A fitted model's guesses for possibly hypothetical materials (not first-principles results).

crystalline Sn₃Ni/a-Al₂O₃ stack
functional: ML-r2SCAN meta-GGA
remark: a learned potential made the glass
unrelaxed interfacial separation energy per unit area: 0.4 J/m^2

Ga3Mg on amorphous Al2O3
functional: ML-r2SCAN meta-GGA
remark: a learned potential made the glass
unrelaxed interfacial separation energy per unit area: 1.4 J/m^2

largely disordered MgRu/a-HfO₂ stack, interfacial oxygen 4.5 nm⁻²
functional: ML-r2SCAN meta-GGA
remark: a learned potential made the glass
unrelaxed interfacial separation energy per unit area: 4.2 J/m^2

Mo3Lu on amorphous Al2O3
functional: ML-r2SCAN meta-GGA
remark: a learned potential made the glass
unrelaxed interfacial separation energy per unit area: 2.9 J/m^2

Ag₃Ru/a-ZrO₂ stack
functional: ML-r2SCAN meta-GGA
remark: a learned potential made the glass
unrelaxed interfacial separation energy per unit area: 0.5 J/m^2

crystalline PdZn/a-HfO₂ stack
functional: ML-r2SCAN meta-GGA
remark: a learned potential made the glass
unrelaxed interfacial separation energy per unit area: 1.0 J/m^2

crystalline HfTiN2 on amorphous HfO2
functional: ML-r2SCAN meta-GGA
remark: a learned potential made the glass
unrelaxed interfacial separation energy per unit area: 2.4 J/m^2

Zr₃Mo/a-ZrO₂ stack, interfacial oxygen 2 nm⁻²
functional: ML-r2SCAN meta-GGA
remark: a learned potential made the glass
unrelaxed interfacial separation energy per unit area: 4.0 J/m^2